At the ML-r2SCAN+rVV10 with HSE06 band edges level, Cd(0001) on top of Zr-ended CaZrO₃(010) (orthorhombic perovskite structure) shows a φBn of 2.02 eV.